# Properties predicted by machine learning (not simulated directly)

[ML-r2SCAN] Cr (chromium metal) (Im-3m, cubic), dilute Cu solute: impurity solution energy relative to its pure element = 0.90 eV